Estimated by a model fitted to DFT

R-3m Sb (0001)/R-3m KPrO2 (10-14) stack by ML-estimated r²SCAN+rVV10 (remark: this method failed a lab check: work of separation) -> work of separation W_sep 0.35 J/m^2
C2/c CaAl4O7 (100)/Fd-3m Ge (111) stack by ML-estimated r²SCAN+rVV10 -> work of separation W_sep 0.75 J/m^2
R-3 NiTiO3(0001) on Fm-3m K2S(111) by ML-estimated r²SCAN+rVV10 -> work of separation W_sep 1.56 J/m^2
C2/m Ta2Te3 (20-1)/Fm-3m BaTe (100) stack by ML-estimated r²SCAN+rVV10 (remark: this method failed a lab check: work of separation) -> work of separation W_sep 0.37 J/m^2